# Estimates from a network trained on simulations for known or invented materials (not calculations)

[ML-r2SCAN] amorphous C31H29Si25N15 at 2.982 g/cm³ (remark: a learned potential made the glass): static relative permittivity = 9.0